Surrogate-model predictions

Formula	Space group	Case	Method	Remark	Result
α-quartz O$_{2}$Si	-	bromine diffusing interstitially, charge state -1	estimated HSE06	-	migration barrier 0.25 eV
cubic Y2O3	Ia-3	N on O's site next to interstitial vanadium (V, which isn't a vacancy)	ML-predicted HSE06	-	binding energy E$_{b}$ (N$_\text{O}^{-1}$ + vanadium$_\text{i}^{-1}$ → (N$_\text{O}$-vanadium$_\text{i}$)$^{-2}$, positive if bound) 0.19 eV
β-Ga$_{2}$O$_{3}$	-	complex formed by iron on the gallium site and sodium on the gallium site (Fe$_\text{Ga}$–Na$_\text{Ga}$)	surrogate HSE06	shallow levels aren't counted	charge-state transition level (-1/0) referenced to the VBM 1.13 eV
hexagonal BN	-	chromium diffusing interstitially, charge state +3	estimated HSE06	-	migration barrier 0.9 eV
tetragonal rutile O$_{2}$Sn	-	complex formed by calcium on the tin site and interstitial manganese (Ca$_\text{Sn}$–Mn$_\text{i}$)	surrogate HSE06	-	binding energy E$_{b}$ (Ca$_\text{Sn}^{-1}$ + Mn$_\text{i}^{+3}$ → (Ca$_\text{Sn}$-Mn$_\text{i}$)$^{+2}$, positive if bound) 3.43 eV
cubic GaSb	-	complex formed by arsenic on the gallium site and niobium on the gallium site (As$_\text{Ga}$–Nb$_\text{Ga}$)	ML-HSE06	shallow levels aren't counted	charge-state transition level (+1/+2) referenced to the VBM 0.26 eV
bixbyite In$_{2}$O$_{3}$	-	complex formed by lithium on the indium site and lithium on the indium site (Li$_\text{In}$–Li$_\text{In}$)	surrogate HSE06	shallow levels aren't counted	charge-state transition level (+1/+2) referenced to the VBM 0.05 eV
zircon (O$_{4}$SiZr)	-	complex formed by scandium on the silicon site and interstitial nitrogen (Sc$_\text{Si}$–N$_\text{i}$)	surrogate HSE06	shallow levels aren't counted	charge-state transition level (-3/-2) referenced to the VBM 5.35 eV
alpha-Al$_{2}$O$_{3}$	-	complex formed by phosphorus on the aluminum site and interstitial potassium (P$_\text{Al}$–K$_\text{i}$)	ML-HSE06	shallow levels aren't counted	charge-state transition level (+1/+3) referenced to the VBM 4.26 eV
cubic AsGa	-	complex formed by gallium on the arsenic site and sodium on the gallium site (Ga$_\text{As}$–Na$_\text{Ga}$)	ML-estimated HSE06	-	binding energy E$_{b}$ (Fermi energy at the valence band edge, positive if bound) 1.58 eV
4H-CSi	P6$_{3}$mc	complex formed by boron on the carbon site and interstitial lithium (B$_\text{C}$–Li$_\text{i}$)	ML-estimated HSE06	-	binding energy E$_{b}$ (B$_\text{C}^{0}$ + Li$_\text{i}^{+1}$ → (B$_\text{C}$-Li$_\text{i}$)$^{+1}$, positive if bound) 0.63 eV
cuprite Cu$_{2}$O	-	ruthenium diffusing interstitially, charge state +1	surrogate HSE06	-	migration barrier 0.91 eV
A-La$_{2}$O$_{3}$	-	complex formed by calcium on the lanthanum site and interstitial carbon (Ca$_\text{La}$–C$_\text{i}$)	ML-estimated HSE06	-	binding energy E$_{b}$ (Ca$_\text{La}^{-1}$ + C$_\text{i}^{+4}$ → (Ca$_\text{La}$-C$_\text{i}$)$^{+3}$, positive if bound) 1.35 eV
fcc Ni	-	migration of the O$_\text{Ni}$–V$_\text{Ni}$ pair	surrogate r²SCAN	-	migration barrier 1.07 eV
α-OSn	P4/nmm	complex formed by silicon on the oxygen site and interstitial hydrogen (Si$_\text{O}$–H$_\text{i}$)	ML-HSE06	-	binding energy E$_{b}$ (Fermi energy at the valence band edge, positive if bound) -0.31 eV
baddeleyite (O$_{2}$Zr)	-	complex formed by tungsten on the zirconium site and interstitial fluorine (W$_\text{Zr}$–F$_\text{i}$)	ML-HSE06	-	binding energy E$_{b}$ (W$_\text{Zr}^{+1}$ + F$_\text{i}^{-1}$ → (W$_\text{Zr}$-F$_\text{i}$)$^{0}$, positive if bound) 0.4 eV
wurtzite AlN	P6$_{3}$mc	complex formed by iron on the aluminum site and zirconium on the aluminum site (Fe$_\text{Al}$–Zr$_\text{Al}$)	ML-estimated HSE06	-	binding energy E$_{b}$ (neutral pair from neutral constituents, positive if bound) 2.08 eV
2H-Se$_{2}$W	-	complex formed by silver on the tungsten site and tantalum on the tungsten site (Ag$_\text{W}$–Ta$_\text{W}$)	surrogate HSE06	shallow levels aren't counted	charge-state transition level (0/+1) referenced to the VBM 0.01 eV
zinc-blende GeSi	-	complex formed by selenium on the germanium site and a germanium-site vacancy (Se$_\text{Ge}$–V$_\text{Ge}$), an ordered alloy	estimated HSE06	-	binding energy E$_{b}$ (Se$_\text{Ge}^{0}$ + V$_\text{Ge}^{-2}$ → (Se$_\text{Ge}$-V$_\text{Ge}$)$^{-2}$, positive if bound) 1.64 eV
fluorite-type CaF$_{2}$	-	molybdenum diffusing interstitially, charge state +4	estimated r²SCAN	-	migration barrier 2.49 eV
molybdenite (MoS$_{2}$)	P6$_{3}$/mmc	complex formed by scandium on the molybdenum site and selenium on the sulfur site (Sc$_\text{Mo}$–Se$_\text{S}$)	ML-HSE06	-	binding energy E$_{b}$ (Sc$_\text{Mo}^{-1}$ + Se$_\text{S}^{0}$ → (Sc$_\text{Mo}$-Se$_\text{S}$)$^{-1}$, positive if bound) 0.02 eV
monoclinic HfO$_{2}$	-	iodine diffusing interstitially, charge state -1	ML-HSE06	-	migration barrier 1.71 eV
wurtzite GaN	-	complex formed by selenium on the nitrogen site and zinc on the gallium site (Se$_\text{N}$–Zn$_\text{Ga}$)	surrogate HSE06	-	binding energy E$_{b}$ (neutral pair from neutral constituents, positive if bound) 3.69 eV
HfO$_{4}$Zr	Pc	complex formed by a hafnium-site vacancy and an oxygen self-interstitial (V$_\text{Hf}$–O$_\text{i}$), an ordered alloy	ML-estimated HSE06	-	binding energy E$_{b}$ (V$_\text{Hf}^{0}$ + O$_\text{i}^{0}$ → (V$_\text{Hf}$-O$_\text{i}$)$^{0}$, positive if bound) 2.2 eV
YF3	Pnma	Br migration by the interstitial mechanism, orthorhombic, charge -1	estimated r²SCAN	-	migration barrier 0.77 eV
C	Fd-3m	Pd on C's site next to Si on C's site	ML-predicted HSE06	-	binding energy E$_{b}$ (Pd$_\text{C}^{+1}$ + Si$_\text{C}^{0}$ → (Pd$_\text{C}$-Si$_\text{C}$)$^{+1}$, positive if bound) -0.05 eV
MgO	Fm-3m	Be on Mg's site next to Fe on Mg's site	ML-predicted HSE06	-	binding energy E$_{b}$ (Be$_\text{Mg}^{0}$ + Fe$_\text{Mg}^{-1}$ → (Be$_\text{Mg}$-Fe$_\text{Mg}$)$^{-1}$, positive if bound) 0.46 eV
alpha-BeO	-	complex formed by lithium on the beryllium site and rhenium on the beryllium site (Li$_\text{Be}$–Re$_\text{Be}$)	surrogate HSE06	shallow levels aren't counted	charge-state transition level (+1/+2) referenced to the VBM 2.58 eV
AlAs	F-43m	Ta migration by the interstitial mechanism, zinc-blende, charge -1	ML-r²SCAN	-	migration barrier 1.69 eV
fcc Au	-	migration of the Ge$_\text{Au}$–V$_\text{Au}$ pair	ML-r²SCAN	-	migration barrier 0.29 eV
ceria (CeO2)	Fm-3m	As on O's site next to Hf on Ce's site	estimated HSE06	shallow levels aren't counted	charge-state transition level (+3/+5) referenced to the VBM 1.53 eV
alpha-quartz GeO$_{2}$	P3$_{1}$21	complex formed by tin on the germanium site and a germanium-site vacancy (Sn$_\text{Ge}$–V$_\text{Ge}$)	estimated HSE06	-	binding energy E$_{b}$ (Sn$_\text{Ge}^{0}$ + V$_\text{Ge}^{-1}$ → (Sn$_\text{Ge}$-V$_\text{Ge}$)$^{-1}$, positive if bound) 1.3 eV